{"formula": "CdSe/Cd0.25Zn0.75Te heterojunction (substrate: Cd0.3125Mg0.6875Se0.5Te0.5(001))", "xc": "ML-HSE06+SOC", "remark": "this method failed a lab check", "conduction-band offset (Zn0.75Cd0.25Te minus CdSe) [eV]": 1.09}